Machine-learning estimates, not calculations

| Crystal | Symmetry | System | Functional | Remark | Result |
|---|---|---|---|---|---|
| 3C-SiC | - | P on Si's site next to a vacancy of C | ML-HSE06 | - | binding energy in the neutral charge state 1.38 eV |
| monoclinic HfO2 | P21/c | Y on Hf's site next to interstitial Li | ML-predicted HSE06 | shallow levels aren't counted | transition level above valence band (+1/0) 0.28 eV |